Task: estimate the ML-r2SCAN and r2SCAN+rVV10 result for Sr₂ZnSbP (P2₁/m).
Answer: high-frequency dielectric constant ε_∞ 8.7

Q: What does ML-r2SCAN+rVV10 with HSE06 band edges give for a CoSi₂(110) contact to 1L-phosphorene (remark: this method failed a lab check)?
A: The φ_Bn is 0.58 eV.